Q: What does ML-r2SCAN give for a neutral Er vacancy in Ho6ErS8 [Fm-3m] (Er-rich)?
A: The formation enthalpy is 1.93 eV.

Task: estimate the ML-r2SCAN result for the neutral point defect V(Al) in hexagonal Al5C3N [P6_3/mmc, #194] (Al-rich growth conditions).
Answer: formation enthalpy 4.49 eV

Task: estimate the ML-r2SCAN result for the neutral point defect V(Se) in orthorhombic BiLi7Se2 [Ibam, #72] (Se-rich growth conditions).
Answer: formation enthalpy 4.81 eV

Task: estimate the ML-r2SCAN result for a neutral O vacancy in Ba3Te2O7 [I4/mmm] (O-rich).
Answer: formation enthalpy 2.53 eV

Task: estimate the ML-r2SCAN result for the neutral point defect V(B) in trigonal BN8Ti7 [P-3m1, #164] (B-rich growth conditions).
Answer: formation enthalpy 0.00 eV

Q: What does ML-r²SCAN+rVV10 give for the neutral point defect V(O) in monoclinic GaPO4 (gallium orthophosphate) [P2_1, #4] (O-rich growth conditions)?
A: The formation enthalpy is 4.12 eV.

Task: estimate the ML-r2SCAN result for a neutral N vacancy in Hf2NbN2 [Immm] (N-rich).
Answer: formation enthalpy 3.66 eV

Q: What does ML-r²SCAN+rVV10 give for the neutral point defect V(Se) in trigonal Bi2Ca2Se5 [P-3m1, #164] (Se-rich growth conditions)?
A: The formation enthalpy is 2.28 eV.

Task: estimate the ML-r²SCAN+rVV10 result for the neutral point defect V(S) in tetragonal BaCa3S14SnTm6 [P4bm, #100] (S-rich growth conditions).
Answer: formation enthalpy 4.05 eV

Task: estimate the ML-r²SCAN+rVV10 result for the neutral point defect V(Sr) in hexagonal Bi3Sr5 [P6_3/mcm, #193] (Sr-rich growth conditions).
Answer: formation enthalpy 1.54 eV

Q: What does ML-r2SCAN give for the neutral point defect V(O) in triclinic Na2W2O7 (disodium ditungstate) [P-1, #2] (O-rich growth conditions)?
A: The formation enthalpy is 4.91 eV.

Q: What does ML-r2SCAN give for a neutral N vacancy in SmTiO2N [P21] (N-rich)?
A: The formation enthalpy is 3.30 eV.